Crystal, Theory, Remark, Density [g/cm^3]
amorphous Si49Fe30Ta21 oxide, ML-r2SCAN+rVV10, a learned potential made the glass, 4.12
amorphous Mg44Y39Hf17 oxide, ML-r2SCAN+rVV10, a learned potential made the glass, 5.33
amorphous Si4Se96, ML-r2SCAN+rVV10, a learned potential made the glass, 4.08
a-Si0.61P0.22B0.17O0.81N0.81, ML-r2SCAN+rVV10, a learned potential made the glass, 2.63
amorphous Hf64La22Al14 oxide, ML-r2SCAN+rVV10, a learned potential made the glass, 7.97
a-TeO2-GeO2-Nb2O5-Al2O3 (molar ratio 73.2:17.5:6:3.3), ML-r2SCAN+rVV10, a learned potential made the glass, 5.15
a-Se44Te30Hf26, ML-r2SCAN+rVV10, a learned potential made the glass, 6.89
a-ZnO-TeO2-Bi2O3-Al2O3 (molar ratio 45.8:33.7:10.2:10.2), ML-r2SCAN+rVV10, a learned potential made the glass, 5.89